Estimates, from a fitted model

ML-estimated band-gap energy [eV]:
Pd(BrO3)2 = 1.83
YbS0.2O0.8 = 0.48
GaAs0.12P0.88 = 2.13
RbNbSe3 = 0.76
S0.85O0.15 = 2.66
Co2Mo2S2O11 = 2.68
Eu2MgH3Cl3 = 2.37
Zn0.89Hg0.11Te = 1.69
Pr3NbO7 = 3.65
BaSiAg2Se4 = 1.79
Cs2Cu(SeO3)2 = 2.75
HfSe2O6 = 5.04
ScNb0.95Ru0.05O4 = 3.87
Gd4S3Se4 = 1.41
NaTb(PS3)2 = 2.71
CuSnO3 = 2.73